In14.8Zn12.8Sn12.4O59.9 glass
functional: ML-r2SCAN
remark: a learned potential made the glass
DC dielectric constant: 15.3

germanium-tellurium-sulfur glass (11 at.% Ge, 33 at.% Te and 56 at.% S)
functional: ML-r2SCAN
remark: a learned potential made the glass
DC dielectric constant: 13.8

Hf25.6Sr5.3Ti4.2O64.9 glass
functional: ML-r2SCAN
remark: a learned potential made the glass
DC dielectric constant: 18.4

Zr16.3Hf9.7Al8.7O65.2 glass
functional: ML-r2SCAN
remark: a learned potential made the glass
DC dielectric constant: 18.9

Ta11.5Si11.2Zr5.6Mg4.6O67.1 glass
functional: ML-r2SCAN
remark: a learned potential made the glass
DC dielectric constant: 11.5

Zn15.4Hf13.3La11.7O59.6 glass
functional: ML-r2SCAN
remark: a learned potential made the glass
DC dielectric constant: 19.7

Hf15.9Ba13.3P4.4Si3.3O63 glass
functional: ML-r2SCAN
remark: a learned potential made the glass
DC dielectric constant: 12.8

In29.2Y10.8O60 glass
functional: ML-r2SCAN
remark: a learned potential made the glass
DC dielectric constant: 16.8

nickel-silicon-carbon-nitrogen glass (6 at.% Ni, 74 at.% Si, 9 at.% C and 11 at.% N, density 2.429 g/cm³)
functional: ML-r2SCAN
remark: a learned potential made the glass
DC dielectric constant: 17.3

amorphous Ge60W11Te29
functional: ML-r2SCAN
remark: a learned potential made the glass
DC dielectric constant: 25.1

Si22.1Ta8.1Mg4.4Al2.2O45.5N17.7 glass
functional: ML-r2SCAN
remark: a learned potential made the glass
DC dielectric constant: 8.7

Pb19.2La16.9Ba9.6O54.2 glass
functional: ML-r2SCAN
remark: a learned potential made the glass
DC dielectric constant: 18.2

Si20.1Al13.1Zr5.4O43N18.4 glass
functional: ML-r2SCAN
remark: a learned potential made the glass
DC dielectric constant: 8.8

Pb24.1Ca19.5P6.5O29.9N20 glass
functional: ML-r2SCAN
remark: a learned potential made the glass
DC dielectric constant: 17.9

Ti18.5La7.9Y6.1Hf5.3O49.1N13.1 glass
functional: ML-r2SCAN
remark: a learned potential made the glass
DC dielectric constant: 25.7

silicon-antimony-sulfur glass (21 at.% Si, 42 at.% Sb and 37 at.% S)
functional: ML-r2SCAN
remark: a learned potential made the glass
DC dielectric constant: 15.6

amorphous Ta81Ti19 oxide
functional: ML-r2SCAN
remark: a learned potential made the glass
DC dielectric constant: 20.7

amorphous Ga72Si17Zr11 oxynitride with 50% N
functional: ML-r2SCAN
remark: a learned potential made the glass
DC dielectric constant: 13.5

Te23.8Si6.5W2.3O67.4 glass
functional: ML-r2SCAN
remark: a learned potential made the glass
DC dielectric constant: 17.7

Hf29.4La2.4Al2.4O65.9 glass
functional: ML-r2SCAN
remark: a learned potential made the glass
DC dielectric constant: 19.0

Si21.6La6.3Ti4.2Al2.8O65.2 glass
functional: ML-r2SCAN
remark: a learned potential made the glass
DC dielectric constant: 8.5

amorphous Si67Al27Cu6 oxynitride with 46% N
functional: ML-r2SCAN
remark: a learned potential made the glass
DC dielectric constant: 7.6

amorphous Ge51As5S22Te22
functional: ML-r2SCAN
remark: a learned potential made the glass
DC dielectric constant: 24.4

Si26.6Al11.1Sr2O36.7N23.5 glass
functional: ML-r2SCAN
remark: a learned potential made the glass
DC dielectric constant: 7.39